Approximate values from a learned model for possibly hypothetical materials (not calculations).

Calculations on interstitial B in BiSb3Te6 (space group R-3m) with an ML model of the study of a defect (r²SCAN+rVV10, against HSE06's band edges) (remark: further charges may be stable) yield a defect's formation energy in mid-gap, under the growth that favours it of 2.60 eV. With ML-r²SCAN+rVV10 with HSE06 band edges, we obtain for a substitutional selenium impurity at the tellurium site (Se_{Te}) in monoclinic As2Te3 (space group C2/m) (defect formation energy minimized over growth conditions) (remark: further charges may be stable) a formation energy with Fermi level in mid gap of 0.11 eV. Calculations on a substitutional barium impurity at the rubidium site (Ba_{Rb}) in triclinic Rb3Cu3P2S8 (space group P1) with an ML model of the study of a defect (r²SCAN, against HSE06's band edges) (remark: further charges may be stable) yield a defect's formation energy in mid-gap, under the growth that favours it of 1.08 eV. Calculations on N on La's site in La12OCl34 (space group P-1) with an ML model of the study of a defect (r²SCAN, against HSE06's band edges) (remark: further charges may be stable) yield a defect's formation energy in mid-gap, under the growth that favours it of 4.21 eV. With ML-r²SCAN+rVV10 with HSE06 band edges, we obtain for a substitutional carbon impurity at the sulfur site (C_{S}) in monoclinic Sb2AsS2 (space group C2/m) (defect formation energy minimized over growth conditions) (remark: further charges may be stable) a formation energy with Fermi level in mid gap of 2.87 eV. Calculations on a substitutional aluminum impurity at the beryllium site (Al_{Be}) in antifluorite Be2C (defect formation energy minimized over growth conditions) with ML-r²SCAN with HSE06 band edges (remark: further charges may be stable) yield a formation energy with Fermi level in mid gap of 1.73 eV. With an ML model of the study of a defect (r²SCAN, against HSE06's band edges, with one trapped carrier's self-interaction removed), we obtain for a substitutional titanium impurity at the tantalum site (Ti_{Ta}) in monoclinic CsSc3Ta2W2O16 (space group P2/c) (remark: further charges may be stable) a defect's formation energy in mid-gap, under the growth that favours it of 0.37 eV. With ML-r²SCAN+rVV10 with HSE06 band edges, we obtain for a sulfur-site vacancy (V_{S}) in rhombohedral Zn3In2S6 (space group R3) (defect formation energy minimized over growth conditions) (remark: further charges may be stable) a formation energy with Fermi level in mid gap of 1.31 eV. With ML-r²SCAN with HSE06 band edges, we obtain for a substitutional nickel impurity at the lithium site (Ni_{Li}) in rhombohedral ordered LiTa0.25Nb0.75O3 (space group R3) (defect formation energy minimized over growth conditions) (remark: further charges may be stable) a formation energy with Fermi level in mid gap of -0.78 eV. With ML-r²SCAN with HSE06 band edges, we obtain for interstitial oxygen (O_{i}) in orthorhombic SrO2 (space group Pnma) (defect formation energy minimized over growth conditions) (remark: further charges may be stable) a formation energy with Fermi level in mid gap of 1.60 eV. Calculations on the fluorine interstitial (F_{i}) in orthorhombic Al2SiO5 (space group Pnnm) with an ML model of the study of a defect (r²SCAN, against HSE06's band edges, with one trapped carrier's self-interaction removed) (remark: further charges may be stable) yield a defect's formation energy in mid-gap, under the growth that favours it of 0.88 eV. Calculations on a mercury-site vacancy (V_{Hg}) in cubic ordered Mg0.25Hg0.75Te (space group P-43m) (defect formation energy minimized over growth conditions) with ML-r²SCAN+rVV10 with HSE06 band edges (remark: further charges may be stable) yield a formation energy with Fermi level in mid gap of 1.25 eV.